According to ML-r²SCAN+rVV10, amorphous La-Zn-Ti-W-O (cation ratio La:Zn:Ti:W = 50:31:10:9) (remark: a learned potential made the glass) has a Young's modulus of 82 GPa.

At the ML-r²SCAN+rVV10 level, amorphous W51Zn22Hf18As9 oxide (remark: a learned potential made the glass) shows a Young's modulus of 51.2 GPa.

At the ML-r²SCAN+rVV10 level, amorphous Hf49Fe43La8 oxide (remark: a learned potential made the glass) shows a Young's modulus of 119 GPa.

According to ML-r²SCAN+rVV10, amorphous Sn-Pb-O (cation ratio Sn:Pb = 65:35) (remark: a learned potential made the glass) has a Young's modulus of 68 GPa.

At the ML-DFT (r2SCAN) level, amorphous iron-phosphorus-nitrogen (74 at.% Fe, 13 at.% P and 13 at.% N) (remark: a learned potential made the glass; the modulus is about 15% above a fully relaxed glass's) shows a Young's modulus of 149 GPa.

According to ML-r²SCAN+rVV10, amorphous Al-Y-W-O (cation ratio Al:Y:W = 56:33:11) (remark: a learned potential made the glass) has a Young's modulus of 115 GPa.

At the ML-r²SCAN+rVV10 level, amorphous Ba47Ge32Si21 oxide (remark: a learned potential made the glass) shows a Young's modulus of 49.7 GPa.

According to ML-r²SCAN+rVV10, amorphous IGZO (Zn:In:Ga = 42:31:27) (remark: a learned potential made the glass) has a Young's modulus of 100 GPa.

At the ML-r²SCAN+rVV10 level, amorphous tin-arsenic-selenium (12 at.% Sn, 18 at.% As and 70 at.% Se) (remark: a learned potential made the glass) shows a Young's modulus of 15.7 GPa.

At the ML-r²SCAN+rVV10 level, amorphous silicon-arsenic-tellurium-sulfur (22 at.% Si, 3 at.% As, 43 at.% Te and 32 at.% S) (remark: a learned potential made the glass) shows a Young's modulus of 14.5 GPa.

At the ML-r²SCAN+rVV10 level, amorphous Ba23.9Zr16.8Nb3.5O34N21.7 (remark: a learned potential made the glass) shows a Young's modulus of 58 GPa.

According to ML-r²SCAN+rVV10, amorphous Hf21.1La16.6O52.3N10 (remark: a learned potential made the glass) has a Young's modulus of 108 GPa.

At the ML-DFT (r2SCAN) level, amorphous magnesium-yttrium-iron-lanthanum (76 at.% Mg, 12 at.% Y, 9 at.% Fe and 3 at.% La) (remark: a learned potential made the glass; the modulus is about 15% above a fully relaxed glass's) shows a Young's modulus of 42.0 GPa.

According to ML-DFT (r2SCAN), amorphous Si63Co17Ni20 (remark: a learned potential made the glass; the modulus is about 15% above a fully relaxed glass's) has a Young's modulus of 144 GPa.

According to ML-r²SCAN+rVV10, amorphous Ge19.3Y17.8O57.8N5 (remark: a learned potential made the glass) has a Young's modulus of 98 GPa.

At the ML-r²SCAN+rVV10 level, amorphous germanium-antimony-tellurium (34 at.% Ge, 45 at.% Sb and 21 at.% Te) (remark: a learned potential made the glass) shows a Young's modulus of 36.2 GPa.

At the ML-r²SCAN+rVV10 level, amorphous IGTO (In:Ga:Sn = 60:32:8) (remark: a learned potential made the glass) shows a Young's modulus of 113 GPa.

At the ML-r²SCAN+rVV10 level, amorphous B0.534C0.466:H (42 at.% H, 1.297 g/cc) (remark: a learned potential made the glass) shows a Young's modulus of 49.8 GPa.

At the ML-r²SCAN+rVV10 level, amorphous germanium-antimony-tellurium (12 at.% Ge, 25 at.% Sb and 63 at.% Te) (remark: a learned potential made the glass) shows a Young's modulus of 21.4 GPa.

According to ML-r²SCAN+rVV10, amorphous P55La40Sc5 oxynitride with 20% N (remark: a learned potential made the glass) has a Young's modulus of 75 GPa.

According to ML-r²SCAN+rVV10, amorphous boron-carbon-nitrogen (41 at.% B, 19 at.% C and 40 at.% N, 2.855 g/cc) (remark: a learned potential made the glass) has a Young's modulus of 418 GPa.

According to ML-r²SCAN+rVV10, amorphous indium-germanium-phosphorus-tellurium (23 at.% In, 33 at.% Ge, 21 at.% P and 23 at.% Te) (remark: a learned potential made the glass) has a Young's modulus of 45.8 GPa.

At the ML-r²SCAN+rVV10 level, amorphous Hf18.5Al18.5O59.9N3.2 (remark: a learned potential made the glass) shows a Young's modulus of 158 GPa.

According to ML-r²SCAN+rVV10, amorphous Ge75Co25 oxide (remark: a learned potential made the glass) has a Young's modulus of 49.8 GPa.